{"formula": "YSc₂P₂S", "sg": "#1", "xc": "ML-r²SCAN+rVV10", "remark": "without LO-TO splitting", "maximum zone-center phonon frequency (no LO-TO splitting) [1/cm]": 353}